Learned estimates of DFT results for known or invented materials:

At the ML-r2SCAN+U level, Cu2NiSiO5 [C2/m] shows an estimated a_V (lowest direct gap) of 0.32 eV.

According to ML-r2SCAN, MgCd2Ni2O5 [C2] has an estimated a_V (lowest direct gap) of -1.62 eV.